Machine-learning estimates, not calculations

{"formula": "A15 W (100)/cubic YbHg (100)", "xc": "ML-estimated r²SCAN+rVV10", "interfacial work of separation [J/m2]": 3.23}
{"formula": "R-3m Bi2Te3(0001) on Immm LiC(112)", "xc": "ML-estimated r²SCAN+rVV10", "interfacial work of separation [J/m2]": 0.33}
{"formula": "NaCl-type InTe (100)/tetragonal Pt2Si (100)", "xc": "ML-estimated r²SCAN+rVV10", "interfacial work of separation [J/m2]": 1.35}
{"formula": "R-3m Pt2Te3(0001) on Pm-3n Nb3Ge(110)", "xc": "ML-estimated r²SCAN+rVV10", "interfacial work of separation [J/m2]": 2.26}
{"formula": "CsCl-type VTc (111)/tetragonal CdSnAs2 (110)", "xc": "ML-estimated r²SCAN+rVV10", "remark": "this method failed a lab check: work of separation", "interfacial work of separation [J/m2]": 3.15}
{"formula": "cubic V3Ge (100)/tetragonal Ti5Si4 (001)", "xc": "ML-estimated r²SCAN+rVV10", "interfacial work of separation [J/m2]": 4.99}
{"formula": "Pt3Sn (111)/CrB-type TaB (111)", "xc": "ML-estimated r²SCAN+rVV10", "remark": "this method has passed no lab check, and failed one on pairs that react", "interfacial work of separation [J/m2]": 3.9}
{"formula": "hexagonal AuSn (10-11)/tetragonal MnPd (110)", "xc": "ML-estimated r²SCAN+rVV10", "interfacial work of separation [J/m2]": 2.41}
{"formula": "P4/mmm BaNb4O6(001) on Cmcm ZrSi2(010)", "xc": "ML-estimated r²SCAN+rVV10", "interfacial work of separation [J/m2]": 1.98}
{"formula": "trigonal SiTe2 (0001)/tetragonal FePt (100)", "xc": "ML-estimated r²SCAN+rVV10", "interfacial work of separation [J/m2]": 2.23}
{"formula": "cubic TbHg (111)/orthorhombic MoO3 (100)", "xc": "ML-estimated r²SCAN+rVV10", "remark": "this method failed a lab check: work of separation", "interfacial work of separation [J/m2]": 3.67}
{"formula": "orthorhombic FeAl6 (100)/C11b TaNi2 (001)", "xc": "ML-estimated r²SCAN+rVV10", "interfacial work of separation [J/m2]": 4.2}
{"formula": "Fdd2 Y3Ge5(010) on Pm-3m Ti3InN(100)", "xc": "ML-estimated r²SCAN+rVV10", "interfacial work of separation [J/m2]": 2.16}
{"formula": "tetragonal Ta2B (001)/monoclinic Sr2Ru3O10 (10-1)", "xc": "ML-estimated r²SCAN+rVV10", "interfacial work of separation [J/m2]": 5.97}
{"formula": "cubic LiZn (110)/body-centered cubic Na (111)", "xc": "ML-estimated r²SCAN+rVV10", "interfacial work of separation [J/m2]": 0.92}
{"formula": "cubic LaNi2 (111)/hexagonal Hf5Ge3 (0001)", "xc": "ML-estimated r²SCAN+rVV10", "interfacial work of separation [J/m2]": 3.14}
{"formula": "tetragonal Nb5Te4 (110)/orthorhombic ZrSi (001)", "xc": "ML-estimated r²SCAN+rVV10", "interfacial work of separation [J/m2]": 1.36}
{"formula": "orthorhombic YGe (010)/hexagonal MnSb (10-10)", "xc": "ML-estimated r²SCAN+rVV10", "interfacial work of separation [J/m2]": 1.72}
{"formula": "cubic SrPd2 (111)/face-centered cubic Rh (100)", "xc": "ML-estimated r²SCAN+rVV10", "interfacial work of separation [J/m2]": 2.73}
{"formula": "cubic RhSi (100)/L12-ordered CuAu3 (110)", "xc": "ML-estimated r²SCAN+rVV10", "interfacial work of separation [J/m2]": 2.55}
{"formula": "B2 SmRh (100)/orthorhombic ScGe2 (021)", "xc": "ML-estimated r²SCAN+rVV10", "interfacial work of separation [J/m2]": 3.58}
{"formula": "MAX-phase Ti2GaN (0001)/tetragonal Bi2O2Te (103)", "xc": "ML-estimated r²SCAN+rVV10", "remark": "this method failed a lab check: work of separation", "interfacial work of separation [J/m2]": 3.65}
{"formula": "hexagonal close-packed Lu (10-11)/cubic TiRu (110)", "xc": "ML-estimated r²SCAN+rVV10", "interfacial work of separation [J/m2]": 3.62}
{"formula": "orthorhombic Ag3Sn (001)/tetragonal SnO (001)", "xc": "ML-estimated r²SCAN+rVV10", "remark": "this method failed a lab check: work of separation", "interfacial work of separation [J/m2]": 0.5}